Q: What does ML-r2SCAN meta-GGA give for RbCdAs in P4/nmm (temperature: 300)?
A: The mean lattice thermal conductivity with one isotope of each element at 300 K by the Boltzmann equation in r2SCAN is 1.6 W/(m K).

Task: estimate the ML-r2SCAN meta-GGA result for HfAl4C4 in P-3m1 (T/K = 300).
Answer: isotopically pure lattice thermal conductivity 18 W/(m K)

Q: What does ML-r²SCAN+U give for CuZnO2 in Pnnm (T/K = 300)?
A: The isotopically pure lattice thermal conductivity is 12 W/(m K).

Q: What does ML-r2SCAN meta-GGA give for Hf2In2Sb2SeO14 in P312?
A: The mean lattice thermal conductivity with one isotope of each element at 300 K by the Boltzmann equation in r2SCAN is 6 W/(m K).

Task: estimate the ML-r2SCAN meta-GGA result for Tl2ScInS4 in I4/m (T/K = 300).
Answer: isotopically pure lattice thermal conductivity 0.8 W/(m K)

Q: What does ML-r²SCAN+rVV10 give for LiCuMgSiS4 in P21 (at 300 K)?
A: The isotopically pure lattice thermal conductivity is 4 W/(m K).

Q: What does ML-r2SCAN meta-GGA give for RbTcF6 in R-3m (at 300 K)?
A: The isotopically pure lattice thermal conductivity is 0.8 W/(m K).

Task: estimate the ML-r²SCAN+rVV10 result for CdI2 in P-3m1 (T/K = 300).
Answer: isotopically pure lattice thermal conductivity 1.1 W/(m K)

Task: estimate the ML-r²SCAN+rVV10 result for ordered SnTe0.25S0.75 in Pm (T/K = 300).
Answer: isotopically pure lattice thermal conductivity 1.4 W/(m K)

Q: What does ML-r2SCAN meta-GGA give for SrBO2(OH) in P21/c?
A: The mean lattice thermal conductivity with one isotope of each element at 300 K by the Boltzmann equation in r2SCAN is 2.9 W/(m K).

Task: estimate the ML-r²SCAN+rVV10 result for Ca5Bi2Se2S6 in P-3m1.
Answer: mean lattice thermal conductivity with one isotope of each element at 300 K by the Boltzmann equation in r2SCAN 4 W/(m K)

Task: estimate the ML-r²SCAN+U result for Mg3NiO4 in Cmmm (T/K = 300).
Answer: isotopically pure lattice thermal conductivity 32 W/(m K)

Task: estimate the ML-r2SCAN meta-GGA result for InSiSb4Te4Ru2Au in C2/c.
Answer: mean lattice thermal conductivity with one isotope of each element at 300 K by the Boltzmann equation in r2SCAN 2.1 W/(m K)

Q: What does ML-r²SCAN+U give for Cr2VMoO6 in P-1 (T/K = 300)?
A: The isotopically pure lattice thermal conductivity is 23 W/(m K).

Q: What does ML-r²SCAN+rVV10 give for CrIn31P32 in Cmm2?
A: The mean lattice thermal conductivity with one isotope of each element at 300 K by the Boltzmann equation in r2SCAN is 19 W/(m K).

Task: estimate the ML-r2SCAN meta-GGA result for Ba6(BP4O16)(PO4) in I-4c2 (T/K = 300).
Answer: isotopically pure lattice thermal conductivity 0.7 W/(m K)

Q: What does ML-r2SCAN meta-GGA give for Be4ZrN4 in Pnma (T/K = 300)?
A: The isotopically pure lattice thermal conductivity is 10 W/(m K).

Task: estimate the ML-r²SCAN+rVV10 result for KY2SbSe2S3 in P1 (T/K = 300).
Answer: isotopically pure lattice thermal conductivity 1.3 W/(m K)

Q: What does ML-r2SCAN meta-GGA give for SrAgSeCl in P4/nmm (at 300 K)?
A: The isotopically pure lattice thermal conductivity is 0.9 W/(m K).

Task: estimate the ML-r2SCAN meta-GGA result for BaNb2O3(AsO4)2 in R-3c.
Answer: mean lattice thermal conductivity with one isotope of each element at 300 K by the Boltzmann equation in r2SCAN 1.4 W/(m K)

Q: What does ML-r2SCAN meta-GGA give for Sr2CaHo4PdO10 in C2/m (temperature: 300)?
A: The mean lattice thermal conductivity with one isotope of each element at 300 K by the Boltzmann equation in r2SCAN is 2.9 W/(m K).

Q: What does ML-r²SCAN+rVV10 give for ordered Mg0.25Cd0.25Hg0.5Se in I-42m?
A: The mean lattice thermal conductivity with one isotope of each element at 300 K by the Boltzmann equation in r2SCAN is 0.6 W/(m K).

Task: estimate the ML-r2SCAN meta-GGA result for BaBi2ZnO5 in P-6m2 (at 300 K).
Answer: isotopically pure lattice thermal conductivity 2.2 W/(m K)

Q: What does ML-r2SCAN meta-GGA give for Sc2OSe2 in C2/m (T/K = 300)?
A: The isotopically pure lattice thermal conductivity is 6 W/(m K).